Properties predicted by machine learning for known or invented materials (not simulated directly):

compound  theory  unrelaxed work of separation [J/m²]
monolayer ZrSe3 on WSi2(110)  ML-r2SCAN+rVV10  1.57
1L ZrNCl contacted by CoSi2 (110)  ML-r2SCAN+rVV10  0.26
monolayer GaSe on Y(0001)  ML-r2SCAN+rVV10  4.73
monolayer MoSSe (S side down) on Mo(110)  ML-r2SCAN+rVV10  1.95
1L HfS2 contacted by Ta (111)  ML-r2SCAN+rVV10  2.43
1L WSe2 contacted by HfN (100)  ML-r2SCAN+rVV10  1.15
1L ZrNCl contacted by PtTe  ML-r2SCAN+rVV10  0.23
1L BiOBr contacted by VTe2  ML-r2SCAN+rVV10  0.23
monolayer antimonene on Ga(010)  ML-r2SCAN+rVV10  0.97
1L ZrS3 contacted by Cu (111)  ML-r2SCAN+rVV10  1.50
monolayer PtSe2 on Sb(0001)  ML-r2SCAN+rVV10  0.27
monolayer phosphorene on Ir(111)  ML-r2SCAN+rVV10  3.42
1L BiOBr contacted by Al (110)  ML-r2SCAN+rVV10  0.31
1L HfS2 contacted by Pb (111)  ML-r2SCAN+rVV10  0.48
monolayer WSSe (S side down) on Ag(110)  ML-r2SCAN+rVV10  0.73
monolayer WS2 on HfTe2  ML-r2SCAN+rVV10  0.26
1L HfSe2 contacted by Re (0001)  ML-r2SCAN+rVV10  1.24
1L WSi2N4 contacted by Ru (10-11)  ML-r2SCAN+rVV10  0.61
1L SnO contacted by Ti (0001)  ML-r2SCAN+rVV10  1.74
1L BiOBr contacted by HfN (100)  ML-r2SCAN+rVV10  0.97
1L phosphorene contacted by PdBi2  ML-r2SCAN+rVV10  0.42
1L GaS contacted by Os (10-10)  ML-r2SCAN+rVV10  1.32
1L SnS2 contacted by Co (0001)  ML-r2SCAN+rVV10  3.56
1L GeS contacted by VN (100)  ML-r2SCAN+rVV10  0.80